Machine-learning estimates for known or invented materials (not simulated directly):

[ML-HSE06 + spin-orbit coupling] junction between In0.125Ga0.875As and GaAs0.1875P0.8125, pseudomorphic on InP(001) (remark: this method failed a lab check): valence band lineup (In0.125Ga0.875As measured from GaAs0.1875P0.8125) = 0.12 eV
[ML-HSE06 + spin-orbit coupling] junction between GaAs0.1875Sb0.8125 and In0.3125Al0.6875As0.125P0.875, pseudomorphic on GaAs(001) (remark: this method failed a lab check): valence band lineup (GaAs0.1875Sb0.8125 measured from In0.3125Al0.6875As0.125P0.875) = 1.71 eV
[ML-HSE06 + spin-orbit coupling] junction between Si0.9375Ge0.0625 and ZnSe, pseudomorphic on Si0.34375Ge0.65625(001) (remark: this method failed a lab check): valence band lineup (Si0.9375Ge0.0625 measured from ZnSe) = 0.74 eV
[ML-HSE06 + spin-orbit coupling] junction between Si0.21875Ge0.78125 and Si0.0625Ge0.8125Sn0.125, pseudomorphic on Ge(001) (remark: this method failed a lab check): valence band lineup (Si0.21875Ge0.78125 measured from Si0.0625Ge0.8125Sn0.125) = -0.34 eV
[ML-HSE06 + spin-orbit coupling] junction between In0.3125Ga0.6875Sb and CdSe, pseudomorphic on InP(001) (remark: this method failed a lab check): valence band lineup (In0.3125Ga0.6875Sb measured from CdSe) = 1.67 eV
[ML-HSE06 + spin-orbit coupling] junction between GaP and Al0.25Ga0.75As0.1875P0.8125, pseudomorphic on GaP(110) (remark: this method failed a lab check): valence band lineup (GaP measured from Al0.25Ga0.75As0.1875P0.8125) = -0.03 eV
[ML-HSE06 + spin-orbit coupling] junction between Zn0.875Cd0.125Se and In0.4375Ga0.5625As0.25P0.75, pseudomorphic on InP(001) (remark: this method failed a lab check): valence band lineup (Zn0.875Cd0.125Se measured from In0.4375Ga0.5625As0.25P0.75) = -0.56 eV
[ML-HSE06 + spin-orbit coupling] Zn0.5625Cd0.4375S0.625Te0.375/Hg0.5625Mg0.4375S on Hg0.6875Zn0.3125S(001) (remark: this method failed a lab check): valence band lineup (Zn0.5625Cd0.4375S0.625Te0.375 measured from Hg0.5625Mg0.4375S) = 0.95 eV
[ML-HSE06 + spin-orbit coupling] Si/Si0.8125Ge0.1875 on GaAs(110) (remark: this method failed a lab check): valence band lineup (Si measured from Si0.8125Ge0.1875) = -0.10 eV
[ML-HSE06 + spin-orbit coupling] junction between AlAs0.125Sb0.875 and In0.0625Al0.9375Sb, pseudomorphic on InP(001) (remark: this method failed a lab check): valence band lineup (AlAs0.125Sb0.875 measured from In0.0625Al0.9375Sb) = -0.15 eV
[ML-HSE06 + spin-orbit coupling] Al0.1875Ga0.8125N/Mg0.125Cd0.125Zn0.75O on GaN(0001) (remark: this method failed a lab check): valence band lineup (Al0.1875Ga0.8125N measured from Mg0.125Cd0.125Zn0.75O) = -0.19 eV
[ML-HSE06 + spin-orbit coupling] Si0.125Ge0.875/Si0.0625Ge0.9375 on Si0.3125Ge0.6875(001) (remark: this method failed a lab check): valence band lineup (Si0.125Ge0.875 measured from Si0.0625Ge0.9375) = -0.07 eV
[ML-HSE06 + spin-orbit coupling] Al0.1875Ga0.8125As/Ge on In0.175Ga0.825As(001) (remark: this method failed a lab check): valence band lineup (Al0.1875Ga0.8125As measured from Ge) = -0.66 eV
[ML-HSE06 + spin-orbit coupling] junction between In0.25Ga0.75As and GaAs0.75Sb0.25, pseudomorphic on In0.3125Ga0.6875As(110) (remark: this method failed a lab check): valence band lineup (In0.25Ga0.75As measured from GaAs0.75Sb0.25) = -0.24 eV
[ML-HSE06 + spin-orbit coupling] Al0.125Ga0.875As/AlAs0.875Sb0.125 on Al0.1875Ga0.8125P(001) (remark: this method failed a lab check): valence band lineup (Al0.125Ga0.875As measured from AlAs0.875Sb0.125) = 0.22 eV
[ML-HSE06 + spin-orbit coupling] In0.1875Al0.8125As0.375P0.625/In0.5Ga0.5As0.5625P0.4375 on InP(001) (remark: this method failed a lab check): valence band lineup (In0.1875Al0.8125As0.375P0.625 measured from In0.5Ga0.5As0.5625P0.4375) = -0.35 eV
[ML-HSE06 + spin-orbit coupling] junction between InAs0.1875P0.8125 and GaAs0.5625Sb0.4375, pseudomorphic on InP(001) (remark: this method failed a lab check): valence band lineup (InAs0.1875P0.8125 measured from GaAs0.5625Sb0.4375) = -0.67 eV
[ML-HSE06 + spin-orbit coupling] junction between In0.4375Al0.5625As0.375P0.625 and InP, pseudomorphic on GaAs(001) (remark: this method failed a lab check): valence band lineup (In0.4375Al0.5625As0.375P0.625 measured from InP) = -0.22 eV
[ML-HSE06 + spin-orbit coupling] junction between In0.1875Al0.5625Ga0.25Sb and In0.5625Al0.4375P, pseudomorphic on InP(001) (remark: this method failed a lab check): valence band lineup (In0.1875Al0.5625Ga0.25Sb measured from In0.5625Al0.4375P) = 1.23 eV
[ML-HSE06 + spin-orbit coupling] junction between GaAs and Al0.9375Ga0.0625As0.75P0.25, pseudomorphic on GaAs(110) (remark: this method failed a lab check): valence band lineup (GaAs measured from Al0.9375Ga0.0625As0.75P0.25) = 0.64 eV
[ML-HSE06 + spin-orbit coupling] junction between In0.1875Al0.0625Ga0.75As and GaAs0.9375P0.0625, pseudomorphic on In0.0625Al0.9375As(001) (remark: this method failed a lab check): valence band lineup (In0.1875Al0.0625Ga0.75As measured from GaAs0.9375P0.0625) = 0.00 eV
[ML-HSE06 + spin-orbit coupling] junction between In0.125Ga0.875As and GaAs0.125P0.875, pseudomorphic on GaP(001) (remark: this method failed a lab check): valence band lineup (In0.125Ga0.875As measured from GaAs0.125P0.875) = 0.68 eV
[ML-HSE06 + spin-orbit coupling] junction between In0.125Al0.875As0.625Sb0.375 and Al0.25Ga0.75As0.0625Sb0.9375, pseudomorphic on Ge(110) (remark: this method failed a lab check): valence band lineup (In0.125Al0.875As0.625Sb0.375 measured from Al0.25Ga0.75As0.0625Sb0.9375) = -0.79 eV
[ML-HSE06 + spin-orbit coupling] junction between ZnSe0.125Te0.875 and CdS0.8125Te0.1875, pseudomorphic on InP(110) (remark: this method failed a lab check): valence band lineup (ZnSe0.125Te0.875 measured from CdS0.8125Te0.1875) = 0.84 eV
[ML-HSE06 + spin-orbit coupling] Si0.28125Ge0.71875/AlAs0.9375Sb0.0625 on Si0.9375Ge0.0625(110) (remark: this method failed a lab check): valence band lineup (Si0.28125Ge0.71875 measured from AlAs0.9375Sb0.0625) = 0.75 eV
[ML-HSE06 + spin-orbit coupling] junction between Al0.625Ga0.375N and In0.125Al0.875N, pseudomorphic on Al0.6875Ga0.3125N(0001) (remark: this method failed a lab check): valence band lineup (Al0.625Ga0.375N measured from In0.125Al0.875N) = -0.04 eV
[ML-HSE06 + spin-orbit coupling] In0.25Al0.75As0.4375P0.5625/Al0.8125Ga0.1875As on GaP0.6875Sb0.3125(001) (remark: this method failed a lab check): valence band lineup (In0.25Al0.75As0.4375P0.5625 measured from Al0.8125Ga0.1875As) = -0.20 eV
[ML-HSE06 + spin-orbit coupling] AlAs0.75P0.25/Hg0.125Mg0.875S on GaP(110) (remark: this method failed a lab check): valence band lineup (AlAs0.75P0.25 measured from Hg0.125Mg0.875S) = 1.67 eV
[ML-HSE06 + spin-orbit coupling] junction between CdS0.75Te0.25 and In0.1875Al0.8125As0.6875Sb0.3125, pseudomorphic on GaSb(001) (remark: this method failed a lab check): valence band lineup (CdS0.75Te0.25 measured from In0.1875Al0.8125As0.6875Sb0.3125) = -0.80 eV
[ML-HSE06 + spin-orbit coupling] junction between Ge and Si0.1875Ge0.75Sn0.0625, pseudomorphic on Si(001) (remark: this method failed a lab check): valence band lineup (Ge measured from Si0.1875Ge0.75Sn0.0625) = 0.06 eV
[ML-HSE06 + spin-orbit coupling] junction between Si0.5625Ge0.4375 and GaAs, pseudomorphic on Ge(110) (remark: this method failed a lab check): valence band lineup (Si0.5625Ge0.4375 measured from GaAs) = 0.21 eV
[ML-HSE06 + spin-orbit coupling] junction between Al0.1875Ga0.8125Sb and In0.25Al0.375Ga0.375As0.1875Sb0.8125, pseudomorphic on In0.25Al0.75Sb(001) (remark: this method failed a lab check): valence band lineup (Al0.1875Ga0.8125Sb measured from In0.25Al0.375Ga0.375As0.1875Sb0.8125) = 0.16 eV